Surrogate-model predictions

Task: estimate the ML-HSE06 result for the As_O substitutional defect adjacent to one H atom in an interstitial position in monoclinic ZrO2 in P21/c.
Answer: binding energy of the -2 complex 0.12 eV

Q: What does estimated HSE06 give for the Ga_As-P_Ga pair in CuAu-type InGaAs2 (an ordered alloy)?
A: The binding energy (positive if they attract) (Ga_As(-2) + P_Ga(+2) → Ga_As–P_Ga(0)) is 2.04 eV.

Q: What does ML-estimated HSE06 give for Mo on Ga's site next to S on O's site in β-Ga2O3?
A: The energy lowering upon pairing, Mo_Ga(+2) + S_O(+4) → Mo_Ga–S_O(+6) is -1.97 eV.

Q: What does surrogate HSE06 give for Se on Si's site next to interstitial Li in silicon?
A: The equilibrium binding energy at the conduction band's bottom is 0.54 eV.

Q: What does ML-estimated HSE06 give for a Cl_i interstitial paired with a H interstitial in wurtzite AlN in P63mc?
A: The equilibrium binding energy at the valence band's top is -0.04 eV.

Task: estimate the ML-estimated HSE06 result for a complex of a vacant C site and P substituting for Si at nearest-neighbour separation in 4H-SiC.
Answer: energy released by the reaction P_Si(+1) + v_C(0) → P_Si–v_C(+1) 1.15 eV

Q: What does ML-HSE06 give for the B_Hf-P_Hf pair in monoclinic HfO2?
A: The binding energy (positive if they attract) (B_Hf(+2) + P_Hf(+1) → B_Hf–P_Hf(+3)) is 0.82 eV.

Q: What does ML-HSE06 give for interstitial F next to interstitial K in zinc-blende SiGe in F-43m (an ordered alloy)?
A: The binding energy (Fermi level at the conduction band's bottom) is 0.6 eV.